Approximate values from a learned model for known or invented materials (not first-principles results).

Calculations on Ba3MoO9Sn2 (C2/m, no. 12) with ML-r2SCAN+U yield a F_vib including zero-point energy at 298 K of 21 meV per atom.
With ML-r2SCAN+rVV10, we obtain for As2CdSe4 (R3m, no. 160) a F_vib including zero-point energy at 298 K of -50 meV per atom.